compound & space group & case & theory & CO adsorption energy (HSE06+D4) [eV] \\
\hline
Sr2MnFe2O8 & C2/m & (100) surface & an ML model of the study of adsorption in HSE06+D4 (starting from r²SCAN's structures) & -0.81 \\